Surrogate-model predictions

Formula  Symmetry  System  Functional  Result
wurtzite GaN  -  nearest-neighbor pair of a Li atom at an interstitial site and a S atom occupying a N site  ML-estimated HSE06  binding energy evaluated at mid-gap -0.42 eV
hexagonal La2O3  -  Mo_La-Nb_La complex  ML-predicted HSE06  binding energy associated with Mo_La(+2) + Nb_La(+2) → Mo_La–Nb_La(+4) 0.09 eV
anatase TiO2  -  one I atom in place of a host O atom and the N-on-O substitution side by side  estimated HSE06  complex binding energy, I_O(+1) + N_O(+7) → I_O–N_O(+8) -0.62 eV
monoclinic HfO2  P21/c  W on Hf's site next to interstitial Co  estimated HSE06  binding energy (positive if they attract) (W_Hf(+1) + Co_i(+1) → W_Hf–Co_i(+2)) 0.1 eV
zinc-blende InP  -  nearest-neighbor pair of Lu on the In site and F replacing a P atom  ML-HSE06  binding energy (positive if they attract) (F_P(+2) + Lu_In(0) → F_P–Lu_In(+2)) 0.48 eV
zircon-type HfSiO4  -  Mg_Hf-V_O pair  estimated HSE06  neutral binding energy 6.77 eV
β-Si3N4  -  Ti on Si's site next to Zr on Si's site  ML-HSE06  binding energy associated with Ti_Si(0) + Zr_Si(0) → Ti_Si–Zr_Si(0) 0.09 eV
wurtzite AlN  -  In substituting for Al paired with O replacing a N atom  ML-HSE06  binding energy in the neutral charge state 0.75 eV
silicon  -  interstitial Co next to interstitial N  ML-predicted HSE06  binding energy (positive if they attract) (between neutral defects) 1.79 eV
4H-SiC  -  Bi_C-Cl_C pair  ML-estimated HSE06  binding energy for all-neutral constituents 0.87 eV
monoclinic ZrO2  P21/c  Te replacing an O atom beside Hf replacing a Zr atom  estimated HSE06  charge-conserving binding energy for Hf_Zr(0) + Te_O(+4) → Hf_Zr–Te_O(+4) 0.16 eV
zinc-blende GaAs  F-43m  I substituting for As paired with interstitial Cl  surrogate HSE06  fixed-charge binding energy for I_As(+2) + Cl_i(+1) → I_As–Cl_i(+3) -0.39 eV
fluorite CeO2  -  C at a site normally held by O and an extra F atom between lattice sites on neighbouring sites  surrogate HSE06  binding energy (positive if they attract) (C_O(+4) + F_i(-1) → C_O–F_i(+3)) 1.42 eV
tetragonal SrTiO3  -  Cu substituting for Ti next to Mn at a Ti site  surrogate HSE06  association energy for Cu_Ti(-2) + Mn_Ti(-1) → Cu_Ti–Mn_Ti(-3) 0.02 eV
quartz (SiO2)  P3221  nearest-neighbour configuration of H at an interstitial site and the Li_i defect  ML-HSE06  binding energy (positive if they attract) (H_i(-1) + Li_i(+1) → H_i–Li_i(0)) 1.91 eV
InGaZnO4  P2/m  Al_Ga substitution paired with substitutional Fe on the Ga sublattice, an ordered alloy  ML-predicted HSE06  energy gain upon Al_Ga(0) + Fe_Ga(+1) → Al_Ga–Fe_Ga(+1) 0.07 eV